Estimated by a model fitted to DFT

{"formula": "film of Ga2Se3(010) [Cc] on MgF2(100) [P42/mnm]", "xc": "ML-estimated r2SCAN+rVV10", "work of separation [J/m²]": 0.2}
{"formula": "film of ScPt(110) [Pm-3m] on CaHI(001) [P4/nmm]", "xc": "ML-estimated r2SCAN+rVV10", "remark": "this method failed a lab check: work of separation", "work of separation [J/m²]": 0.3}